## C14H13N3O2 [P-1]
ML-r2SCAN+rVV10 results
hole mass: 8.8 m0

## orthorhombic YFe₂GaC(112) slab [Cmcm]
ML-r2SCAN results
r2SCAN-calculated adsorption energy E_ads for CO: -2.35 eV

## Sc5SbTe4 [I4/m]
ML-PBEsol + spin-orbit coupling results
room-temperature resistivity: 37.3 μΩ cm

## HfV/a-HfSiO₄
ML-r2SCAN results
remark: a learned potential made the glass; this method failed a lab check
WF_eff: 3.94 eV

## a-Si₁₉.₃Al₁₂.₆Ca₁₀.₁O₃₉.₅N₁₈.₆
ML-r2SCAN results
remark: a learned potential made the glass
static relative permittivity: 9.0

## tetragonal SrPdCuGa₂(112) slab [I-4m2]
ML-r2SCAN results
E_surf: 0.89 J/m^2

## cubic Sn [Fd-3m], dilute Mn dopant
ML-r2SCAN results
solution energy E_sol (elemental solute reference): 1.18 eV

## GaSb/HgCdS (12.5% Hg) interface grown on Al₀.₀₆₂₅Ga₀.₉₃₇₅Sb(001)
ML-HSE06 + spin-orbit coupling results
remark: this method failed a lab check
conduction band offset Ec(second layer) − Ec(first layer): -0.66 eV

## orthorhombic YSc₂Al [Immm]
ML-r2SCAN results
predicted energy gap: 0.00 eV

## monoclinic Rb₁₆PbTi₁₅O₄₀ [Cm]
ML-r2SCAN+U+rVV10 results
incompressibility: 62 GPa

## orthorhombic Ti₄Sn₂N₃ [Cmcm]
ML-r2SCAN results
predicted energy gap: 0.00 eV

## PdCu₃/InP (001) Schottky junction
ML-r2SCAN results
interfacial energy per unit area (γ_int): 0.52 J/m^2

## a-Si₁₇.₂Ta₁₀.₁Sc₁₀.₁O₃₇.₅N₂₅
ML-r2SCAN results
remark: a learned potential made the glass
predicted gap with tail states: 2.72 eV

## P63/mcm Sc5Ge3(10-10) on I-42d AgInS2(110)
ML-r2SCAN+rVV10 with HSE06 band edges results
remark: this method failed a lab check
n-SBH: -0.07 eV

## amorphous Pb39Hf34Al27 oxide
ML-r2SCAN+rVV10 results
remark: a learned potential made the glass
ρ: 7.66 g cm⁻³

## PdTe₂/3C-SiC (001) Schottky junction
ML-r2SCAN results
interfacial energy per unit area (γ_int): 1.31 J/m^2

## triclinic C₈H₁₆Cl₂CuHg₂N₈ [P-1]
ML-r2SCAN+rVV10 results
predicted energy gap: 1.69 eV

## monoclinic MgCdFeMoO₆ [P2₁], at 300 K
ML-r2SCAN+U results
lattice thermal conductivity κ_pure of isotopically pure material: 3.3 W/m-K

## Zr4BaBiO [F-43m]
ML-r2SCAN results
enthalpy of formation: -0.87 eV per atom

## rhombohedral HfGeS₃ [R3c], Hfᵢ center, in the growth that favours it most
ML-r2SCAN with HSE06 band edges results
remark: further charges may be stable
formation energy for EF in the middle of the band gap: 2.11 eV

## hexagonal TiBeMo₆Rh₁₈C₄ [P-62m]
ML-r2SCAN results
incompressibility: 287 GPa

## NbP (101)/CsN₃ (110) interface
ML-r2SCAN+rVV10 with HSE06 band edges results
remark: this method failed a lab check
n-SBH: 2.95 eV

## tetragonal Ti₂RuS [P4/mmm]
ML-r2SCAN results
enthalpy of formation: -0.90 eV per atom

## Fm-3m Co2FeAl(100) on I-42d AgInS2(101)
ML-r2SCAN+rVV10 with HSE06 band edges results
remark: this method failed a lab check
n-SBH: 0.22 eV

## Ti3IrPdIn3 [P-6], (20-21) surface
ML-r2SCAN results
E_ads(H) from r2SCAN: -0.82 eV

## tetragonal ZrCd [P4/mmm], Vac_Cd× center, Cd-rich
ML-r2SCAN results
formation enthalpy: 2.21 eV

## tetragonal SrCa₅Ti₄Si₄Pt₄ [P4/mmm]
ML-r2SCAN results
enthalpy of formation: -0.85 eV per atom

## AlCa/a-ZrO₂, interfacial oxygen 4.5 nm⁻²
ML-r2SCAN results
remark: a learned potential made the glass
unrelaxed work of adhesion: 3.18 J/m^2

## SrS4O8(PO4)2 [C2]
ML-r2SCAN+U results
low-frequency dielectric constant: 5.55

## monoclinic TlMn₂InI₆ [C2/c]
ML-r2SCAN+U+rVV10 results
enthalpy of formation: -0.68 eV per atom

## TcTi/a-HfSiO₄
ML-r2SCAN results
remark: a learned potential made the glass; this method failed a lab check
WF_eff: 4.12 eV

## monoclinic La₄Zn₅P [P2/m]
ML-r2SCAN results
plasma frequency ωp: 2.53 eV